Estimated by a model fitted to DFT

With ML-estimated r2SCAN+rVV10, we obtain for W(110) on Li3PO4(010) (lithiophosphate structure) (remark: this method failed a lab check: a work of adhesion's change between two substrates) a work of separation of 0.69 J/m².

Calculations on an Al(111)/BeAl₂O₄(101) (olivine type) stack with ML-estimated r2SCAN+rVV10 (remark: this method failed a lab check: a work of adhesion's change between two substrates) yield a work of separation of 1.14 J/m².

Calculations on tetragonal Zr₂Si(101) covered by orthorhombic YSi(010) with ML-estimated r2SCAN+rVV10 yield a work of separation of 1.93 J/m².

Calculations on δ-Ni₂Si(100) covered by hexagonal Cd(0001) with ML-estimated r2SCAN+rVV10 yield a work of separation of 2.26 J/m².